tetragonal PbGa2Te4 in I422; ML-r2SCAN+rVV10 and r2SCAN; ωLO,max: 219 1/cm
Ag2SrP4O12 in P4/nbm; ML-r²SCAN; ωLO,max: 1268 1/cm
monoclinic CaSeO4 (calcium selenate) in C2/c; ML-r²SCAN; ωLO,max: 937 1/cm
monoclinic La(OH)2Cl in Cm; ML-r2SCAN and r2SCAN+rVV10; ωLO,max: 3768 1/cm
monoclinic Ba2ZnSbP in P2_1/m; ML-r2SCAN and r2SCAN+rVV10; ωLO,max: 369 1/cm
trigonal Ba8Ra4Ca3S15 in P3_221; ML-r2SCAN+rVV10 and r2SCAN; ωLO,max: 289 1/cm
monoclinic La3Mo2HfO9 in C2; ML-r2SCAN+U and HSE06; ωLO,max: 716 1/cm
apatite-type barium fluoride phosphate; ML-r²SCAN; ωLO,max: 1087 1/cm
triclinic SrSnP2O8 in P1; ML-r²SCAN; ωLO,max: 1232 1/cm
tetragonal Rb3Cd2F7 in I4/mmm; ML-r2SCAN and r2SCAN+rVV10; ωLO,max: 463 1/cm
rhombohedral KRbBrClF8 in R-3m; ML-r²SCAN; ωLO,max: 628 1/cm
Lu4Sn3O12 in P1; ML-r²SCAN; ωLO,max: 711 1/cm